Read every value below as a machine-learned estimate of what the stated method would give, not as a calculation or measurement. Some random noise has been added.

With the ML-estimated r2SCAN functional, the interfacial segregation energy for a substitutional S atom placed at the Ru-on-SiGe(110) interface (remark: an idealized interface) works out to -2.4 eV.
For CuTe on Si(110) with one Cu atom in an interstitial position at the interface (remark: an idealized interface), ML-estimated r2SCAN gives the energy of segregation (dopant at the optimal interface site minus dopant in the semiconductor) as -1.46 eV.
In ML-estimated r2SCAN, the segregation energy (final minus initial energy as the dopant leaves the semiconductor interior for the best interface site) associated with interstitial Pt at the interface that Ge(001) forms with Zr (remark: an idealized interface) is about -3.1 eV.
ML-estimated r2SCAN energy of segregation (dopant at the optimal interface site minus dopant in the semiconductor) for the W interstitial at the interface of SiGe(001) with an overlayer of GdSi (remark: an idealized interface): -3.5 eV.
Based on ML-estimated r2SCAN, the interface segregation energy for substitutional Te on the Si site at the buried interface of Cu-covered Si(111) (remark: an idealized interface) is estimated at -1.42 eV.
If you need the dopant segregation energy (best interface site relative to the semiconductor interior, negative if the interface is preferred) for the Fe_i defect at the PtGe2/Si(110) interface (remark: an idealized interface), ML-estimated r2SCAN gives -1.7 eV.
Using ML-estimated r2SCAN, we find that the bulk-to-interface transfer energy (dopant energy at the best interface site minus that in the semiconductor) for substitutional Bi on the Si site at the Si(110) face beneath a layer of EuSi2 (remark: an idealized interface) is -2.06 eV.
